Estimates, from a fitted model

Each compound, then its ML-estimated Debye temperature θ_D [K]
YbAu₁.₇₆Al₈Si₃.₂₄ | 361
Pb₀.₅Cd₀.₅Te | 147
Si2Ir | 307
BaCo₂ | 169
NbIn₂ | 269
CaPtSb | 243
Al₂Pd₅O [I4/mmm] | 281
Rb₃Ca₂F₇ | 321
Mn₂.₁₅Ir₄B₂Pd | 294
GeBMo | 575
NaMg₂As₂ | 314
CoCl3 | 228
Pr11In9Pd4 [Cmmm] | 212
Dy₄Li₇As₆ | 329
LiCu₂ | 305
CIrNi | 340